Neural-network predictions (not first-principles results).

When Ge1 Ni2(101) surface (#139) is calculated with an ML model of the study of adsorption in HSE06 (starting from r2SCAN's structures), the DFT-HSE06 adsorption energy of atomic hydrogen is -0.40 eV.
When a Sc₅Si₃/O-terminated diamond(001) Schottky junction is calculated with ML-r2SCAN, the energy per unit interface area is -5.45 J m-2.